Machine-learning estimates, not calculations

α-Al2O3 in R-3c, interstitial Na next to interstitial O
functional: ML-predicted HSE06
remark: shallow levels aren't counted
(−/+) CTL above the VBM: 3.73 eV